At the ML model of a dielectric-dependent hybrid + SOC level, the K0.5Ag0.5TaO3/Ba0.5Sr0.5TiO3 interface, strained to Ba0.5Ca0.5Zr0.5Hf0.5O3 (001) (remark: this method failed a lab check) shows a valence band offset of the first layer with respect to the second layer of -0.14 eV. According to an ML model of a dielectric-dependent hybrid + SOC, Sr0.5Pb0.5Zr0.25Ti0.75O3/SrSn0.25Ti0.75O3 on BiScO3(001) (remark: this method failed a lab check) has a valence band offset of the first layer with respect to the second layer of 0.80 eV. At the ML model of a dielectric-dependent hybrid + SOC level, β-Ga2O3/β-Al1.5In0.5O3 on β-Al0.75Ga1.25O3(−201) (remark: this method failed a lab check) shows a valence band offset of the first layer with respect to the second layer of -0.01 eV. According to an ML model of a dielectric-dependent hybrid + SOC, the β-Al0.5In0.5GaO3/β-Al1.5In0.5O3 interface, strained to β-Al1.25Ga0.75O3 (−201) (remark: this method failed a lab check) has a valence band offset of the first layer with respect to the second layer of 0.48 eV. At the ML model of a dielectric-dependent hybrid + SOC level, the SrHf0.75Ti0.25O3/SrHfO3 interface, strained to CaHfO3 (001) (remark: this method failed a lab check) shows a valence band offset of the first layer with respect to the second layer of 0.20 eV. At the ML model of a dielectric-dependent hybrid + SOC level, the β-Al0.25In0.25Ga1.5O3/β-Al1.5Ga0.5O3 interface, strained to β-Ga2O3 (001) (remark: this method failed a lab check) shows a valence band offset of the first layer with respect to the second layer of 0.29 eV. At the ML model of a dielectric-dependent hybrid + SOC level, the Ba0.5Pb0.5TiO3/SrZrO3 interface, strained to PrScO3 (001) (remark: this method failed a lab check) shows a valence band offset of the first layer with respect to the second layer of 1.33 eV. At the ML model of a dielectric-dependent hybrid + SOC level, the β-Al0.75In0.5Ga0.75O3/β-Al1.5In0.5O3 interface, strained to β-Ga2O3 (010) (remark: this method failed a lab check) shows a valence band offset of the first layer with respect to the second layer of 0.27 eV. At the ML model of a dielectric-dependent hybrid + SOC level, the KNbO3/PbZr0.25Ge0.75O3 interface, strained to AgNbO3 (001) (remark: this method failed a lab check) shows a valence band offset of the first layer with respect to the second layer of -0.79 eV. According to an ML model of a dielectric-dependent hybrid + SOC, the β-AlGaO3/β-Al0.75In0.5Ga0.75O3 interface, strained to β-Al0.25Ga1.75O3 (010) (remark: this method failed a lab check) has a valence band offset of the first layer with respect to the second layer of -0.07 eV. According to an ML model of a dielectric-dependent hybrid + SOC, SrZr0.5Sn0.5O3/BiInO3 on BaTiO3(001) (remark: this method failed a lab check) has a valence band offset of the first layer with respect to the second layer of -1.49 eV. At the ML model of a dielectric-dependent hybrid + SOC level, KNb0.5Sb0.5O3/AgTaO3 on Ba0.5Pb0.5SnO3(001) (remark: this method failed a lab check) shows a valence band offset of the first layer with respect to the second layer of -0.65 eV.